Surrogate-model predictions for materials that may not exist (not simulated directly):

We ran ML-DFT (PBEsol) on a (110) slab of orthorhombic B2Os (Pmmn, No. 59) and found that its work function is 5.44 eV.
When trigonal BPt2Ta (P-3m1, No. 164) is calculated with ML-DFT-LDA, the elastic shear modulus is 73 GPa.
When Ga2AlS4 (P-3m1) is calculated with ML-r2SCAN+rVV10, the elastic shear modulus is 23.7 GPa.
When cubic AgGa7S11 (F-43m, No. 216) is calculated with ML-HSE06 hybrid DFT, the predicted bandgap is 1.24 eV.